Learned estimates of DFT results for known or invented materials (not calculations):

ML-r²SCAN with HSE06's shift gives non-crystalline Ga-Sn-In-Si-O (cation ratio Ga:Sn:In:Si = 32:28:20:20) (remark: a learned potential made the glass; this method failed a lab check) a refractive index at 633 nm of 1.89.
ML-r2SCAN predicts that ErCoSi2 in Cmcm has a cohesive energy of 5.4 eV/atom.
ML-r²SCAN+rVV10 predicts that Ti13Ni2 in P-1 has a resistivity times mean free path along best axis of 21 ×10⁻¹⁶ Ω m².
ML-r2SCAN gives Ca6BiAl(BO3)6 in R-3 a mean longitudinal polar phonon of 58 meV.